crystal; functional; remark; ideal work of separation [J m⁻²]
bilayer Zr5P2Te4; ML-r2SCAN+rVV10; this method failed a lab check; 0.381